Neural-network predictions for possibly hypothetical materials.

Calculations on the PdTl/hafnium oxide interface, with 7 O/nm² at the interface with ML-r²SCAN (remark: a learned potential made the glass; this method failed a lab check) yield an effective work function of 5.59 eV.